A fitted model's guesses for known or invented materials (not calculations):

ML-r²SCAN with HSE06 band edges run on Ag3In on F-terminated diamond(110) (remark: this method failed a lab check) finished: electron barrier = 0.6 eV
ML-r²SCAN with HSE06 band edges run on MgIn in contact with Si (110), with In segregated at the interface (remark: this method failed a lab check) finished: electron barrier = 0.6 eV